Estimates from a network trained on simulations for possibly hypothetical materials (not simulated directly):

ML-DD-RSH-CAM run on PH4CsF2 in Pnma, #62, point defect Te_F (remark: further charges may be stable) finished: acceptor ionization energy (0/-1) = 6.12 eV
ML-r2SCAN meta-GGA run on V10Ga6C in P-62m, #189 finished: G = 97 GPa